This document contains no calculations or measurements, only machine-learned estimates of what each named method would give. Some random noise has been added.

[surrogate r2SCAN] The dopant segregation energy (positive if the dopant prefers the semiconductor interior to every interface site) for the Ti/Si(110) interface with Li at an interstitial site (remark: an idealized interface) is -0.26 eV.
For a complex of one vacancy and three C and one B on adjoining lattice sites in germanium (remark: all defects neutral), surrogate HSE06 gives the total vacancy-dopant binding energy as about 0.97 eV.
Surrogate r2SCAN | an interface between RhSi (FeSi type) and Si(110) containing interstitial F (remark: an idealized interface) | interfacial segregation energy | about -1.7 eV
Our surrogate HSE06 estimate of the neutral-pair binding energy for one Bi atom in place of a host As atom and a single Sb atom replacing As on neighbouring sites in zinc-blende GaAs is about 0.0 eV.
The defect-defect binding energy obtained with surrogate HSE06 for the nearest-neighbour configuration of substitutional Co on the Al site and the W interstitial in wurtzite AlN (remark: all defects neutral) is 4.4 eV.
With the surrogate r2SCAN functional, the segregation energy (final minus initial energy as the dopant leaves the semiconductor interior for the best interface site) for the amorphous Ta0.6Si0.4O2.3/Si(001) interface with a substitutional Se atom (remark: an idealized interface; a learned potential made the glass) works out to about -1.4 eV.
We consider N substituting for O and the Y vacancy in adjacent positions in the Y2O3 (Ia-3) lattice, for which the surrogate HSE06 association energy (energy released on pairing, with all species neutral) is 1.4 eV.
Next is the In(101)/molybdenum disilicide-type WSi2(001) interface with N at an areal density of 9.7 nm^-2 (remark: this method has passed no lab check, and failed one on pairs that react), where surrogate r2SCAN+rVV10 puts the relaxed adhesion energy (work per area to split the interface, minimized over which surface keeps the impurity) at 0.9 J/m2.
Surrogate r2SCAN predicts the interfacial segregation energy (energy at the preferred interface site, taking the semiconductor interior as zero) for Rh (fcc) on Si(111) with one Au atom in an interstitial position at the interface (remark: an idealized interface) to be -2.38 eV.
If surrogate r2SCAN+rVV10 is used for Pt(001) on wolframite-type InTaO4(010) with an amount of C equivalent to 0.92 ML between them (remark: this method failed a lab check: a work of adhesion's change between two substrates), the resulting relaxed separation energy per unit area is about 1.4 J/m².
